# Learned estimates of DFT results for real and hypothetical materials

ML-r2SCAN+rVV10 gives the (31-2) monoclinic ordered Ba0.25Sr0.75AgBSe3 surface in C2/m, No. 12 an IP of 4.94 eV.